Estimated by a model fitted to DFT

crystal	theory	work of separation [J/m²]
orthorhombic PbO(100)/cubic ZrCoBi(110) junction	estimated r²SCAN+rVV10	0.54
F-43m BeTe(111)B on Fm-3m SrF2(111)	estimated r²SCAN+rVV10	0.69
tetragonal Hf2Si(211)/cubic NbIr3(110) junction	estimated r²SCAN+rVV10	5.76
orthorhombic Sr2GeSe4(100)/rhombohedral ZnTiO3(10-14) junction	estimated r²SCAN+rVV10	0.61